Estimates for ideal, clean interfaces

ML-estimated r2SCAN+rVV10 gives the YPd₃(100) [Pm-3m]/PtSb(10-10) [P6₃/mmc] interface a work of separation of 2.4 J/m².
ML-estimated r2SCAN+rVV10 predicts that Ni(111) on YSi(111) (CrB structure) (remark: this method has passed no lab check, and failed one on pairs that react) has a work of separation of 3.4 J/m².
ML-estimated r2SCAN+rVV10 gives the Pd₃Te₂(021) [Cmcm]/Tl(10-10) [P6₃/mmc] interface a work of separation of 1.4 J/m².
ML-estimated r2SCAN+rVV10 predicts that Pm-3m Ti3AlN(110) on Fd-3m Bi2Ru2O7(110) has a work of separation of 5.7 J/m².
ML-estimated r2SCAN+rVV10 predicts that the TaRu(110) [P4/mmm]/RbDyO₂(0001) [R-3m] interface (remark: this method failed a lab check: work of separation) has a work of separation of 0.4 J/m².
ML-estimated r2SCAN+rVV10 gives the Ag(001)/Ti-terminated Ti₂SnC(0001) (211 MAX structure) interface (remark: this method has passed no lab check, and failed one on pairs that react) a work of separation of 3.4 J/m².
ML-estimated r2SCAN+rVV10 gives the TiSe₂(0001) [P-3m1]/AuSn(10-11) [P6₃/mmc] interface a work of separation of 0.7 J/m².
ML-estimated r2SCAN+rVV10 gives the PbSe(100) [Fm-3m]/Na₃OCl(110) [Pm-3m] interface a work of separation of 0.6 J/m².